Estimates, from a fitted model

compound | ML-estimated formation enthalpy [eV per atom]
Bi3PtO7: -1.1
P-3m1 Rb3Sb2Cl9: -1.5
KClO2F2: -1.1
HgAs2PbS5: -0.26
MoMgH6O7: -1.5
NCl4SCl: -0.10
Ti5K4O12: -3.0
GdCoO2.9086S0.0594: -2.6
P2_12_12_1 HgAg3S3: -0.16
ErClS: -2.5
CsBrCl2: -1.3
Cs4LaCl7: -2.4
NiO3: -0.46
YbI2: -1.7
Sn4CeAl: -0.42
MgGeSe3: -0.80
Mn2TiMg: -0.12
WAg2Ta6Ba6O25: -3.0
RuCs: 0.35
ZnI3: -0.61
PdNb: -0.32
CuRb4Cl6: -1.8
CoCl3: -0.9
Ge3Os: -0.10